Predictions of a model fitted to DFT for possibly hypothetical materials (not first-principles results)

compound  space group  system  functional  remark  (0/-) charge transition level above the VBM [eV]
trigonal calcium magnesium arsenide CaMg₂As₂  P3̄m1, trigonal  Mg-site Pt (Pt_Mg)  ML-hybrid DFT (HSE06)  further charges may be stable  0.87
monoclinic aluminum gallium phosphide AlGaP₃  P2/c, monoclinic  interstitial H (Hᵢ)  ML-hybrid DFT (HSE06)  further charges may be stable  0.98